c-BN (001)–rhodium silicide interface
functional: ML-r²SCAN
γ_int: 4.2 J/m²

cadmium sulfide (10-10)–Nb3Ga2 interface
functional: ML-r²SCAN
γ_int: 0.5 J/m²